These calculated values have been blurred a little, so none is exact

With approximate HSE06, we obtain for a magnesium–aluminum defect pair (Mg<sub>Hf</sub>–Al<sub>Hf</sub>) in polar orthorhombic HfO<sub>2</sub> [No. 29] (remark: the host may rearrange around Al_Hf–Mg_Hf(-1)) a (-1/-3) level relative to the valence band maximum of 1.5 eV.
With approximate r2SCAN, we obtain for V<sub>Ga</sub>-mediated Be<sub>Ga</sub> diffusion in wurtzite GaN [No. 186] (q=-4) (remark: The guest and the vacancy have formal charges of one sign, so they may repel, and be kept together only by the definition) a ΔE<sub>m</sub> for migration in the (0 0 1) plane of 1.72 eV.
Calculations on O on C's site next to a vacancy of C in 3C-SiC [F-43m] with approximate HSE06 yield a (+3/+2) level relative to the valence band maximum of 0.57 eV.
With approximate HSE06, we obtain for Y on Zr's site next to interstitial F in monoclinic ZrO2 [P21/c] (remark: Y_Zr–F_i(0) can rearrange into a lower defect; the host may rearrange around Y_Zr–F_i(0); Y_Zr–F_i can rearrange into a lower defect; the host may rearrange around F_i(0); F_i can rearrange into a lower defect) a binding energy of the complex (neutral defects, positive if bound) of 1.89 eV.